Na2PbBr4 [Cmmm], at T = 300 K; ML-r²SCAN+rVV10; isotopically pure lattice thermal conductivity 0.85 W/(m K)
Rb2LiGaO3 [C2/m]; ML-DFT-r2SCAN; hole mass 9.1 m_e
SrZnPF(111) slab [P4/nmm], from the bulk band edges; ML-DFT-r2SCAN; ionization potential 3.73 eV
Gd4Hf3O12 [P-1], (001) surface; an ML model of the study of adsorption in HSE06 (starting from r²SCAN's structures); adsorption energy of F by HSE06 1.14 eV
amorphous Si88Al12 oxide; an ML model of a learned potential; density 2.22 g/cm³
RbSb(CO3)2 [C2/c]; ML-DFT-r2SCAN; bulk modulus 25.0 GPa
Ba3In on an a-ZrO2 substrate; ML-DFT-r2SCAN (remark: a learned potential made the glass; this method failed a lab check); effective work function 3.52 eV
CuBi2AlTe4 [I-42m]; ML-DFT-r2SCAN; bulk modulus 36.0 GPa